formula & symmetry & system & theory & remark & result \\
\hline
Zr$_2$Ni/CdSe(0001) contact & - & - & ML-r2SCAN & - & interface energy per unit area -0.67 J m-2 \\
MgHg$_2$Cd$_2$S$_5$ & I$\bar{4}$m2, No. 119 & - & ML-r2SCAN+rVV10 & without LO-TO splitting & highest Γ-point phonon frequency 362 1/cm \\
ScAl3 & Pm-3m & - & ML-r2SCAN & without LO-TO splitting & highest Γ-point phonon frequency 333 1/cm \\
Ca$_3$In$_2$Br$_8$ & C2/m, No. 12 & - & ML-r2SCAN+rVV10 & - & estimated bandgap 3.76 eV \\
fcc elemental chromium & - & Bi at infinite dilution & ML-r2SCAN & - & heat of solution ΔH$_{sol}$ from the pure element 2.79 eV \\
amorphous Sb42S58 & - & - & ML-r2SCAN+D3 & a learned potential made the glass & E$_{form}$ -0.21 eV/atom \\
Mg$_2$CdS$_3$ & Cmc2$_1$, No. 36 & - & ML-r2SCAN and r2SCAN+rVV10 & - & high-frequency dielectric constant ε$_∞$ 4.24 \\
TiGa$_5$As$_2$Pd$_9$ & P6$_3$22, No. 182 & - & ML-r2SCAN & - & formation energy per atom -0.54 eV/atom \\